Surrogate-model predictions

Formula	Method	Work of separation [J/m²]
CaZrO3 (100) with a CaF2 (110) overlayer	estimated r2SCAN+rVV10	1.37